Estimates for ideal, clean interfaces

| compound | functional | remark | work of separation [J/m²] |
|---|---|---|---|
| Ta(110) on MgTiO3(10−14) (ilmenite structure) | ML-estimated r2SCAN+rVV10 | this method failed a lab check: a work of adhesion's change between two substrates | 2 |
| YRh₂ (100) (Fd3̄m)/TaN (101̄1) (P6̄2m) junction | ML-estimated r2SCAN+rVV10 | - | 3.3 |
| Pt (110) (Fm3̄m)/Nb₂GaC (0001) (P6₃/mmc) junction | ML-estimated r2SCAN+rVV10 | - | 6.1 |
| Cu₂GeTe₃ (121) (Imm2)/Os (0001) (P6₃/mmc) junction | ML-estimated r2SCAN+rVV10 | - | 2.5 |
| F-43m ZnS(110) on F-43m CuI(110) | ML-estimated r2SCAN+rVV10 | - | 0.2 |
| R-3c Ga2O3(10-11) on Fmmm Cs2P3(001) | ML-estimated r2SCAN+rVV10 | - | 0.7 |
| RbI (100) (Fm3̄m)/ZnSnAs₂ (100) (I4̄2d) junction | ML-estimated r2SCAN+rVV10 | - | 0.2 |
| Ni₃Si (100) (Pm3̄m)/NiGe (001) (Pnma) junction | ML-estimated r2SCAN+rVV10 | - | 3.9 |
| CoPt (100) (P4/mmm)/TiO₂ (101) (I4₁/amd) junction | ML-estimated r2SCAN+rVV10 | this method failed a lab check: work of separation | 1.5 |
| Gd₂BiO₂ (001) (I4/mmm)/TiAl (001) (P4/mmm) junction | ML-estimated r2SCAN+rVV10 | - | 4 |
| RhSi (110) (P2₁3)/BaTiO₃ (100) (P4mm) junction | ML-estimated r2SCAN+rVV10 | this method failed a lab check: work of separation | 1.6 |
| YRh₂ (111) (Fd3̄m)/Be (101̄0) (P6₃/mmc) junction | ML-estimated r2SCAN+rVV10 | - | 3.3 |
| P21/m ZrTe3(001) on Pm-3n Nb3Te(100) | ML-estimated r2SCAN+rVV10 | - | 1.9 |
| Au (111) (Fm3̄m)/YPd₃ (111) (Pm3̄m) junction | ML-estimated r2SCAN+rVV10 | - | 3 |
| P42/mnm MnO2(110) on I-4 ZnAl2Te4(100) | ML-estimated r2SCAN+rVV10 | - | 0.8 |
| Pnnm Zr2Se(010) on P4/mmm FePt(101) | ML-estimated r2SCAN+rVV10 | - | 3.4 |
| Tl(0001) on ZrSiO4(100) (zircon structure) | ML-estimated r2SCAN+rVV10 | this method failed a lab check: a work of adhesion's change between two substrates | 0.5 |
| AgCuS (001) (Cmcm)/AlP (111)B (F4̄3m) junction | ML-estimated r2SCAN+rVV10 | - | 2.4 |
| Rh(111) on ThO2(110) (fluorite structure) | ML-estimated r2SCAN+rVV10 | this method failed a lab check: a work of adhesion's change between two substrates | 1.4 |
| NbAu₂ (101̄0) (P6/mmm)/Ni₃C (112̄3) (R3̄c) junction | ML-estimated r2SCAN+rVV10 | - | 4.6 |
| Cu₃Al (001) (Pmmn)/GeTe (111) (Fm3̄m) junction | ML-estimated r2SCAN+rVV10 | this method failed a lab check: work of separation | 1.2 |
| Hf₃Al₃C₅ (0001) (P6₃/mmc)/TiSi₂ (010) (Fddd) junction | ML-estimated r2SCAN+rVV10 | - | 2.5 |
| ScGe₂ (010) (Cmcm)/CdP₂ (100) (Pna2₁) junction | ML-estimated r2SCAN+rVV10 | this method failed a lab check: work of separation | 1.4 |
| R-3m RbSmO2(10-14) on F-43m InAs(110) | ML-estimated r2SCAN+rVV10 | - | 0.6 |
| Tm (101̄1) (P6₃/mmc)/MgAu (100) (Pm3̄m) junction | ML-estimated r2SCAN+rVV10 | - | 3.1 |
| Pt (111) (Fm3̄m)/BiSe₂ (100) (C2/m) junction | ML-estimated r2SCAN+rVV10 | this method failed a lab check: work of separation | 2.3 |
| TaN (112̄0) (ε-TaN type)–Al (001) interface | ML-estimated r2SCAN+rVV10 | this method has passed no lab check, and failed one on pairs that react | 2.1 |
| GaN (111)A (F4̄3m)/SiC (111)B (F4̄3m) junction | ML-estimated r2SCAN+rVV10 | - | 7.5 |
| V₂AlC (0001) (P6₃/mmc)/CdSe (0001)A (P6₃mc) junction | ML-estimated r2SCAN+rVV10 | this method failed a lab check: work of separation | 2.5 |
| PdCoO₂ (011̄2) (R3̄m)/YOF (0001) (R3̄m) junction | ML-estimated r2SCAN+rVV10 | this method failed a lab check: work of separation | 0.6 |
| LaS (100) (Fm3̄m)/LaMg (110) (Pm3̄m) junction | ML-estimated r2SCAN+rVV10 | - | 1 |
| anti-CdI2-structured Nb₂C (011̄1)–Ta (110) interface | ML-estimated r2SCAN+rVV10 | this method has passed no lab check, and failed one on pairs that react | 4.4 |